Approximate values from a learned model (not simulated directly)

Q: What does ML-r2SCAN meta-GGA give for Ca2Ir4InSi3 (calcium iridium indium silicide) (P-4m2)?
A: The real permittivity ε′ at 633 nm is -3.3.

Task: estimate the ML-r2SCAN meta-GGA result for Sm2HgGe2 (samarium mercury germanide) (P4/mbm).
Answer: real permittivity ε′ at 633 nm 9.6

Task: estimate the ML-r2SCAN meta-GGA result for Sc3GaC3 (scandium gallium carbide) (Pmma).
Answer: real permittivity ε′ at 633 nm 2.0

Task: estimate the ML-r2SCAN meta-GGA result for Nb3CAs (Cmcm).
Answer: real permittivity ε′ at 633 nm -1.4